Machine-learning estimates, not calculations

According to ML-r²SCAN+rVV10, a Ta2C(01-11) (P-3m1)/Ti3AlN(110) (Pm-3m) stack has a work of separation of 4.11 J m-2.
At the ML-r²SCAN+rVV10 level, a Pd3B(001) (Pnma)/Ca3WO6(010) (P21/c) stack (remark: this method failed a lab check: work of separation) shows a work of separation of 1.82 J m-2.
According to ML-r²SCAN+rVV10, a Cu(100) (Fm-3m)/RbTmO2(0001) (R-3m) stack (remark: this method failed a lab check: work of separation) has a work of separation of 0.41 J m-2.
According to ML-r²SCAN+rVV10, Pm-3m Pd3Sn(111) on P63/mmc Ti2GaC(0001) has a work of separation of 4.26 J m-2.
According to ML-r²SCAN+rVV10, Pm-3m TiIr3(111) on F-43m GaN(111)A (remark: this method failed a lab check: work of separation) has a work of separation of 4.24 J m-2.
At the ML-r²SCAN+rVV10 level, P63/mmc Hf2S(0001) on Pm-3m CoGa(111) shows a work of separation of 4.85 J m-2.
At the ML-r²SCAN+rVV10 level, a Na2Te(110) (Fm-3m)/Na2PtO2(011) (Immm) stack shows a work of separation of 0.62 J m-2.
According to ML-r²SCAN+rVV10, Os(0001) in contact with IrSi(011) (MnP type) (remark: this method has passed no lab check, and failed one on pairs that react) has a work of separation of 4.08 J m-2.